| formula | method | remark | formation energy per atom [eV per atom] |
|---|---|---|---|
| In2O3–MgO–SnO2 glass (60 mol% In2O3, 22.4 mol% MgO, 17.6 mol% SnO2) | ML-r2SCAN+rVV10 | a learned potential made the glass | -1.90 |
| amorphous Si20Te7Se73 | ML-r2SCAN+rVV10 | a learned potential made the glass | -0.22 |
| amorphous Ba34Nb23Ta22Ti21 oxide | ML-r2SCAN+rVV10 | a learned potential made the glass | -3.21 |
| B49C39N12 glass (at.%, density 3.455 g/cm³) | ML-r2SCAN+rVV10 | a learned potential made the glass | 0.22 |
| Si0.74Al0.26O0.46N0.94 glass | ML-r2SCAN+rVV10 | a learned potential made the glass | -1.69 |
| GeO2-SiO2 glass (molar ratio 79:21) | ML-r2SCAN+rVV10 | a learned potential made the glass | -1.98 |
| Al33Si11Se56 glass (at.%) | ML-r2SCAN+rVV10 | a learned potential made the glass | -0.78 |
| Ge17Sb31Te52 glass (at.%) | ML-r2SCAN+rVV10 | a learned potential made the glass | 0.05 |